Machine-learning estimates (not calculations)

| compound | space group | system | theory | remark | result |
|---|---|---|---|---|---|
| amorphous Zr–Ta–B–N (68 at.% Zr, 13 at.% Ta, 4 at.% B and 15 at.% N) | - | - | ML-DFT-r2SCAN | a learned potential made the glass; the modulus is about 15% above a fully relaxed glass's | Young's modulus (Y) 107 GPa |
| β-AlGaO$_3$/β-(Al$_x$Ga$_{1-x}$)$_2$O$_3$ (x = 0.375) heterostructure grown on β-AlIn$_{0.25}$Ga$_{0.75}$O$_3$($\bar{2}$01) | - | - | an ML model of a dielectric-dependent hybrid + spin-orbit coupling | this method failed a lab check | electron barrier from the first layer into the second layer -0.3 eV |
| GaAs/Zn$_x$Mg$_{1-x}$Se (x = 0.9375) heterostructure grown on Al$_{0.9375}$Ga$_{0.0625}$As(110) | - | - | ML-HSE06 + spin-orbit coupling | this method failed a lab check | electron barrier from the first layer into the second layer 0.1 eV |
| Mg6Bi3Sb | R-3 | Sb on Mg's site | ML-r2SCAN with HSE06 band edges | further charges may be stable | acceptor level (0/1-) above E$_v$ 0.8 eV |
| orthorhombic ZnBe$_2$O$_3$ (zinc beryllium oxide) | No. 36 | - | ML-r2SCAN+rVV10 | - | hole eff. mass 1.9 m_0 |
| tetragonal RbNa$_2$P$_3$ (rubidium sodium phosphide) | No. 119 | - | ML-r2SCAN+rVV10 | - | ΔH$_f$ -0.5 eV per atom |
| trigonal YBiIrO$_6$ (yttrium bismuth iridium oxide) | No. 163 | - | ML-DFT-r2SCAN | - | CBM effective mass 1.9 m_0 |
| rhombohedral CaGa$_2$Se$_2$S$_2$ | No. 166 | - | ML-DFT-HSE06 | - | electronic contribution to the dielectric constant 5.4 |
| monoclinic C$_{13}$H$_{13}$ClSe$_2$S$_3$ | No. 4 | - | ML-DFT-HSE06 | - | estimated energy band gap 2.9 eV |
| thortveitite-type In$_2$Si$_2$O$_7$(110)/tetragonal Sr$_3$SiO$_5$(110) heterojunction | - | - | ML-r2SCAN+rVV10 with HSE06 band edges | - | hole barrier from the film into the substrate -2.2 eV |
| GaAs$_{1-x}$P$_x$ (x = 0.375)/In$_{0.1875}$Ga$_{0.8125}$As$_{0.625}$P$_{0.375}$ heterostructure grown on GaAs(110) | - | - | ML-HSE06 + spin-orbit coupling | this method failed a lab check | hole barrier from the first layer into the second layer 0.0 eV |
| amorphous strontium silicon zinc oxide (Si/(Sr+Si+Zn) = 0.13, Zn/(Sr+Si+Zn) = 0.04) | - | - | ML-r2SCAN+rVV10 | a learned potential made the glass | energy of formation ΔE$_f$ -3.0 eV per atom |